Estimates, from a fitted model

Columns: ML-estimated Debye temperature [K]; ML-estimated enthalpy of formation [eV/atom]
PtNd₄La₁₂ 150 -0.21
GaTa₃ 243 -0.17
NbGa₂ 390 -0.32
As₄Os 389 -0.25
Mn₂O₀.₉₉Ge₀.₀₁ 434 -1.15
Pd₄P₇Ir₈ 278 -0.55
Sr3Ta2NiO9 442 -3.08
RhMn₃Si 470 -0.35